Estimates for ideal, clean interfaces

Task: estimate the estimated r2SCAN+rVV10 result for orthorhombic BaGeO₃(001) with a hexagonal Mg(0001) overlayer (remark: this method failed a lab check: work of separation).
Answer: W_sep 0.67 J/m²